All results below come from a machine-learned surrogate that estimates what the named method would give; none is a calculation or measurement. Some random noise has been added.

Next is Ge (Fd-3m) containing a single Ti atom replacing Ge and substitutional Ag on the Ge site as nearest neighbours, where ML-predicted HSE06 puts the association energy (energy released on pairing, with all species neutral) at 1.09 eV.
For the vacancy-dopant cluster S2MgV in Ge, the vacancy-dopant cluster binding energy (amount by which the neutral cluster lies below all its isolated neutral parts) expected from ML-predicted HSE06 is 6.12 eV.
Here the relaxed separation work (lower of the values for leaving the impurity on the film or on the substrate) for NiAl(110) bonded to orthorhombic perovskite-type LaScO3(100) with F at a coverage of 2/3 ML in between (remark: not checked against measurements) is given by ML-predicted r2SCAN as 1.5 J/m².
ML-predicted r2SCAN predicts the segregation energy per atom (most stable interface position minus a position inside the semiconductor) for C on the Si sublattice sitting between the ScCu film and the Si(001) surface (remark: an idealized interface) to be -1.7 eV.
ML-predicted r2SCAN | an extra Nb atom between lattice sites at the interface between Zn and Si(111) (remark: an idealized interface) | minimum segregation energy (interface minus semiconductor interior, at the most favourable site) | -2.1 eV
For the pair binding energy (energy of the isolated neutral defects minus that of the neutral pair) for the nearest-neighbour pair of interstitial vanadium and an interstitial Cr atom in rutile GeO2, the ML-predicted HSE06 value is 0.7 eV.
Property: binding energy; system: one Cu atom in an interstitial position and P substituting for N side by side in bulk hexagonal BN (remark: all defects neutral); ML-predicted HSE06 value: 0.9 eV.
For reference, the ML-predicted r2SCAN interfacial dopant segregation energy for interstitial Pt placed at the PtSi (MnP type)-on-Ge(111) interface (remark: an idealized interface) is about -1.3 eV.
Within ML-predicted HSE06, the neutral binding energy (referenced to the two isolated neutral defects, positive if pairing is favoured) for one Mo atom adsorbed on the sheet immediately neighbouring one Mn atom adsorbed on the sheet in monolayer MoTe2 comes to -0.2 eV.
The ML-predicted r2SCAN value of the segregation energy (best interface site versus semiconductor bulk, negative values favour pile-up) for the C interstitial placed at the amorphous Sc0.8Y0.2O1.5-on-Si(001) interface (remark: an idealized interface; a learned potential made the glass) is about -1.2 eV.
For the Mo_Al substitutional defect and one C atom in an interstitial position side by side in θ-Al2O3, the ML-predicted HSE06 association energy (energy released on pairing, with all species neutral) is 2.76 eV.
